Estimated by a model fitted to DFT

At the ML-predicted DFT-r2SCAN level, Cu_i migration in ZrO2 (P2_1/c) (monoclinic, net charge 0) shows a migration barrier of 1.88 eV. According to ML-predicted DFT-HSE06, a defect pair of La on the Ga site and P on the N site in wurtzite GaN (P6_3mc) has a binding energy (positive if they attract) (La_Ga(+1) + P_N(+1) + 2 h⁺ → La_Ga–P_N(+4)) of 0.77 eV. At the ML-DFT-HSE06 level, a defect pair of Ca on the Al site and a Mn interstitial defect in corundum (Al2O3) shows a binding energy (positive if they attract) (Ca_Al(-1) + Mn_i(+2) → Ca_Al–Mn_i(+1)) of 1.17 eV. According to surrogate DFT-r2SCAN, Pd_i migration in HfO2 (Pca2_1) (polar orthorhombic, net charge 0) has a migration barrier of 1.28 eV.